4H-SiC(0001)–HfW2 interface by ML-DFT-r2SCAN -> γ_int 0.6 J/m^2
monolayer BiOBr on Ta2Se by ML-r2SCAN+rVV10 with HSE06 band edges (remark: this method failed a lab check) -> Schottky barrier height for electrons -0.4 eV
Pt(100)–ML arsenene interface by ML-r2SCAN+rVV10 -> rigid work of separation 2.3 J/m^2
melt-quenched amorphous B2O3-SiO2-ZrO2 (27.4 mol% B2O3 and 26.8 mol% ZrO2, balance SiO2) by ML-r2SCAN+rVV10 (remark: a learned potential made the glass) -> Young's modulus E 54 GPa
melt-quenched amorphous Bi2O3/BaO-doped CaO (10.5 mol% Bi2O3 and 8.8 mol% BaO) by ML-r2SCAN+rVV10 (remark: a learned potential made the glass) -> ρ 4.6 g/cm^3
LuMg(100)/SrCO3(001) stack, fit 3 by ML-r2SCAN+rVV10 with HSE06 band edges (remark: this method failed a lab check) -> Schottky barrier height for electrons 0.6 eV
VS2–ML WSe2 interface by ML-r2SCAN+rVV10 with HSE06 band edges (remark: this method failed a lab check) -> Schottky barrier height for electrons 1.7 eV
Pt(001) bonded to BaWO4(101) by ML-r2SCAN+rVV10 with HSE06 band edges -> Schottky barrier height for electrons 3.3 eV
Cu3Ga(021) surface in C2/m by ML-DFT-r2SCAN -> work function φ 4.6 eV
Zr3PbC2 MAX phase by ML-DFT-r2SCAN -> plasma frequency 4.5 eV
Co2Ga4O9(0001) surface in P-3c1 by ML-DFT-r2SCAN -> ionization potential 6.0 eV
melt-quenched amorphous Y2O3-BaO-Al2O3 (24.6 mol% BaO and 11.4 mol% Al2O3, balance Y2O3) by ML-r2SCAN+rVV10 (remark: a learned potential made the glass) -> ρ 4.9 g/cm^3
Al2BiSb in P-31m by ML-r2SCAN+rVV10 -> hole effective mass m_p* 0.3 mₑ
Tm4Mg2Ga2Se11 in Pmn21 by ML-DFT-r2SCAN -> ε_elec from r2SCAN 6.5
monolayer WSi2N4 on Fe(110) by ML-r2SCAN+rVV10 with HSE06 band edges (remark: this method failed a lab check) -> Schottky barrier height for electrons 0.9 eV
PtSiO3 in Pm-3m by ML-r2SCANh -> optical dielectric constant 5.7
Ag(001) bonded to PbWO4(001) by ML-r2SCAN+rVV10 (remark: this method failed a lab check) -> work of separation 0.6 J/m^2
BaAs2O6 in C2/c, germanium-on-arsenic substitution by ML-r2SCAN with HSE06 band edges (remark: further charges may be stable) -> trap level E_t − E_v (+/0) 0.7 eV
Fr2Zn3OsAu3F24 in Pna21 by ML-DFT-r2SCAN (remark: without LO-TO splitting) -> ω_max(Γ) 674 cm-1
a-HfSiO4 with a crystalline Ni3Pt overlayer, interfacial oxygen 4.5 nm⁻² by ML-DFT-r2SCAN (remark: a learned potential made the glass; this method failed a lab check) -> eWF 5.9 eV
a-HfSiO4 with a crystalline MoN overlayer by ML-DFT-r2SCAN (remark: a learned potential made the glass; this method failed a lab check) -> eWF 4.4 eV
NiAl(110) bonded to LiNbO3(11−20) by ML-r2SCAN+rVV10 with HSE06 band edges -> Schottky barrier height for electrons 0.7 eV
Ba2Mg3ZnCu2F16 in C2/c, at 300 K by ML-DFT-r2SCAN -> isotope-pure lattice thermal conductivity (LTC) 1.6 W m-1 K-1
Li4ON2 in P4/mmm by ML-GW (G0W0 from r2SCAN) -> estimated energy band gap 2.6 eV
Mg4PdAg2Au in R-3m by ML-DFT-r2SCAN -> estimated energy band gap 0.0 eV
BeAl2GeN4 in I-4 by ML-DFT-r2SCAN -> optical dielectric constant 4.6
Nb3Si2(110)/6H SiC(0001)B stack by ML-r2SCAN+rVV10 with HSE06 band edges (remark: this method failed a lab check) -> Schottky barrier height for electrons 0.9 eV
junction between Zn0.625Cd0.375Se and AlSb, (001) orientation, at the in-plane lattice constant of InP by ML-HSE06 + SOC (remark: this method failed a lab check) -> valence band offset E_v(Zn0.625Cd0.375Se) − E_v(AlSb) -1.4 eV
WSb6O12(10-11) surface in R-3 by ML-DFT-r2SCAN -> ionization potential 6.0 eV
Si(110)–Ti2Cu3 interface by ML-r2SCAN with HSE06 band edges (remark: this method failed a lab check) -> Schottky barrier height for electrons 0.4 eV
Zn2MnWO6 in R3 by ML-r2SCAN+U -> heat of formation -2.0 eV atom⁻¹
amorphous Zn55Sn31Si14 oxide by ML-r2SCAN+rVV10 (remark: a learned potential made the glass) -> ρ 5.5 g/cm^3